# Machine-learning estimates (not first-principles results)

crystal & symmetry & case & functional & migration barrier [eV] \\
\hline
Sr2OTe & I-42d & Sr migration by the interstitial mechanism, charge: 2, path: the easiest & ML-HSE06 on a learned potential's paths & 0.53 \\
hexagonal Ga$_{4}$FeSi$_{4}$Pt$_{5}$ & P6/mmm & migration of the Ga interstitial, path: the easiest & ML-r²SCAN on a learned potential's paths & 0.70 \\
tetragonal scandium hafnium nitride ScHfN$_{2}$ & P4/mmm & vacancy-mediated N self-diffusion, path: the easiest & ML-r²SCAN on a learned potential's paths & 3.43 \\
trigonal nickel tin bismuth arsenide Ni$_{4}$Sn$_{2}$BiAs & P3m1 & migration of the Sn interstitial, path: the easiest & ML-r²SCAN on a learned potential's paths & 0.57 \\
monoclinic C$_{14}$H$_{14}$CuCl$_{5}$O$_{3}$ & P2/c & vacancy-mediated Cu self-diffusion, ion charge: 1, path: the easiest & ML-HSE06 on a learned potential's paths & 1.23 \\
monoclinic erbium(III) sulfide (Er$_{2}$S$_{3}$) & P2 & vacancy-mediated S self-diffusion, ion charge: -2, path: the easiest & ML-r²SCAN+rVV10 on a learned potential's paths & 1.45 \\
tetragonal ordered SiSe$_{0.5}$S$_{1.5}$ & P4$_{2}$/nmc & migration of the Si interstitial, ion charge: 1, path: the easiest & ML-r²SCAN+rVV10 on a learned potential's paths & 0.77 \\
monoclinic calcium lanthanum aluminum oxide CaLa$_{2}$Al$_{10}$O$_{19}$ & C2 & migration of the Ca interstitial, ion charge: 2, path: the easiest & ML-HSE06 on a learned potential's paths & 1.74 \\